Estimated by a model fitted to DFT

Au(111)/Pd2Si(0001) | ML-predicted r²SCAN+rVV10 (remark: this method has passed no lab check, and failed one on pairs that react) | work of separation 2.34 J/m²
Au(001)/LaInO3(010) | ML-predicted r²SCAN+rVV10 (remark: this method failed a lab check: a work of adhesion's change between two substrates) | work of separation 1.64 J/m²
Ru7B3(0001) [P63mc] deposited on HfS2(0001) [P-3m1] | ML-predicted r²SCAN+rVV10 (remark: this method failed a lab check: work of separation) | work of separation 1.83 J/m²
Pm-3m TbMg(100) on Fm-3m CaSe(100) | ML-predicted r²SCAN+rVV10 (remark: this method failed a lab check: work of separation) | work of separation 0.96 J/m²
P6222 NbSi2(0001) on Fm-3m Au(111) | ML-predicted r²SCAN+rVV10 | work of separation 2.69 J/m²
Cmcm SnSe(010) on Ibam Ba2ZnAs2(010) | ML-predicted r²SCAN+rVV10 | work of separation 0.65 J/m²
I23 Bi12GeO20(110) on R-3m KErTe2(10-11) | ML-predicted r²SCAN+rVV10 | work of separation 0.73 J/m²
P63/m Nb3S4(10-10) on Pnma Pt2Ge3(100) | ML-predicted r²SCAN+rVV10 | work of separation 1.9 J/m²
In(001) [I4/mmm] deposited on ZrTe3(10-1) [P21/m] | ML-predicted r²SCAN+rVV10 | work of separation 0.73 J/m²
Fm-3m ZrC(100) on P21/m Pt6Si5(001) | ML-predicted r²SCAN+rVV10 | work of separation 2.62 J/m²
Pt2Si(100) [I4/mmm] deposited on ScPt3(100) [Pm-3m] | ML-predicted r²SCAN+rVV10 | work of separation 3.65 J/m²
P3121 IrGe4(0001) on Pm-3n V3Sn(111) | ML-predicted r²SCAN+rVV10 | work of separation 3.83 J/m²
LaFeO3(100) [Pnma] deposited on Li2S(110) [Fm-3m] | ML-predicted r²SCAN+rVV10 | work of separation 1.48 J/m²
P-62m Pd2Ge(11-21) on I4/mmm KAgO(101) | ML-predicted r²SCAN+rVV10 (remark: this method failed a lab check: work of separation) | work of separation 1.28 J/m²
Fm-3m Ag(100) on Pbcn W2C(010) | ML-predicted r²SCAN+rVV10 | work of separation 2.74 J/m²
PtCoO2(0001) [R-3m] deposited on SrSn(010) [Cmcm] | ML-predicted r²SCAN+rVV10 | work of separation 3.14 J/m²